# Predictions of a model fitted to DFT for real and hypothetical materials

Q: What does ML-r2SCAN+rVV10 shifted to the HSE06 gap give for CaInMnSe3 (space group P2_1/m, no. 11)?
A: The absorption threshold for vertical transitions at α = 1 μm⁻¹ is 1.91 eV.

Task: estimate the ML-r2SCAN shifted to the HSE06 gap result for DyO6Se2Tl (space group R-3, no. 148).
Answer: absorption threshold for vertical transitions at α = 1 μm⁻¹ 5.18 eV

Q: What does ML-r2SCAN shifted to the HSE06 gap give for Mn3O5Se10Zn12 (space group P3m1, no. 156)?
A: The absorption threshold for vertical transitions at α = 1 μm⁻¹ is 2.08 eV.

Q: What does ML-r2SCAN shifted to the HSE06 gap give for Rb3MoP3 (space group Cmcm)?
A: The absorption threshold for vertical transitions at α = 1 μm⁻¹ is 1.01 eV.

Q: What does ML-r2SCAN shifted to the HSE06 gap give for CsHO4W (space group P2_1/m, no. 11)?
A: The absorption threshold for vertical transitions at α = 1 μm⁻¹ is 6.51 eV.

Q: What does ML-r2SCAN shifted to the HSE06 gap with spin–orbit coupling give for ClI2Tl (space group C2/m, no. 12)?
A: The absorption threshold for vertical transitions at α = 1 μm⁻¹ is 2.07 eV.

Task: estimate the ML-r2SCAN shifted to the HSE06 gap result for AlGaGe2Li2 (space group P-4m2, no. 115).
Answer: absorption threshold for vertical transitions at α = 1 μm⁻¹ 1.25 eV

Q: What does ML-r2SCAN shifted to the HSE06 gap give for K2NpO12W3 (space group R-3m, no. 166)?
A: The absorption threshold for vertical transitions at α = 1 μm⁻¹ is 2.38 eV.

Q: What does ML-r2SCAN+rVV10 shifted to the HSE06 gap give for C12H9Cl2F5OZn2 (space group C2/c)?
A: The absorption threshold for vertical transitions at α = 1 μm⁻¹ is 4.94 eV.

Q: What does ML-r2SCAN+rVV10 shifted to the HSE06 gap give for C9H12NaN2O7 (space group P-1, no. 2)?
A: The absorption threshold for vertical transitions at α = 1 μm⁻¹ is 2.71 eV.

Task: estimate the ML-r2SCAN shifted to the HSE06 gap result for CsLiNb2Te4 (space group P-3m1, no. 164).
Answer: absorption threshold for vertical transitions at α = 1 μm⁻¹ 1.28 eV

Task: estimate the ML-r2SCAN shifted to the HSE06 gap with spin–orbit coupling result for Fr2Pt3Te4 (space group Fmmm, no. 69).
Answer: absorption threshold for vertical transitions at α = 1 μm⁻¹ 1.67 eV

Q: What does ML-r2SCAN shifted to the HSE06 gap give for Li4TiO4 (lithium orthotitanate) (space group Cmcm, no. 63)?
A: The absorption threshold for vertical transitions at α = 1 μm⁻¹ is 6.54 eV.

Task: estimate the ML-r2SCAN shifted to the HSE06 gap result for AgF4Na2 (space group P2_1/c, no. 14).
Answer: absorption threshold for vertical transitions at α = 1 μm⁻¹ 3.34 eV

Q: What does ML-r2SCAN+rVV10 shifted to the HSE06 gap give for CeBr4 (cerium(IV) bromide) (space group P-43m, no. 215)?
A: The absorption threshold for vertical transitions at α = 1 μm⁻¹ is 2.07 eV.

Q: What does ML-r2SCAN+rVV10 shifted to the HSE06 gap give for Ce3Li3Sr3Te10 (space group C2/m, no. 12)?
A: The absorption threshold for vertical transitions at α = 1 μm⁻¹ is 1.49 eV.

Q: What does ML-r2SCAN shifted to the HSE06 gap give for Nb4Pd5In5 (space group I-4)?
A: The absorption threshold for vertical transitions at α = 1 μm⁻¹ is 0.85 eV.

Task: estimate the ML-r2SCAN+rVV10 shifted to the HSE06 gap result for NdRbSe2 (space group R-3m, no. 166).
Answer: absorption threshold for vertical transitions at α = 1 μm⁻¹ 3.25 eV

Task: estimate the ML-r2SCAN shifted to the HSE06 gap result for MgPt2Sb2Ti (space group I-42d, no. 122).
Answer: absorption threshold for vertical transitions at α = 1 μm⁻¹ 1.15 eV

Q: What does ML-r2SCAN shifted to the HSE06 gap give for Ag2WO4 (disilver tungstate) (space group R-3, no. 148)?
A: The absorption threshold for vertical transitions at α = 1 μm⁻¹ is 3.83 eV.

Q: What does ML-r2SCAN shifted to the HSE06 gap give for Y2O2S (diyttrium dioxide sulfide) (space group I4/mmm, no. 139)?
A: The absorption threshold for vertical transitions at α = 1 μm⁻¹ is 4.44 eV.

Q: What does ML-r2SCAN+rVV10 shifted to the HSE06 gap give for C10H15ClO (space group P2_1, no. 4)?
A: The absorption threshold for vertical transitions at α = 1 μm⁻¹ is 5.34 eV.

Task: estimate the ML-r2SCAN shifted to the HSE06 gap result for AgBaBr2O8 (space group C2/m, no. 12).
Answer: absorption threshold for vertical transitions at α = 1 μm⁻¹ 2.20 eV

Q: What does ML-r2SCAN+rVV10 shifted to the HSE06 gap give for B23H16 (space group P-1, no. 2)?
A: The absorption threshold for vertical transitions at α = 1 μm⁻¹ is 4.52 eV.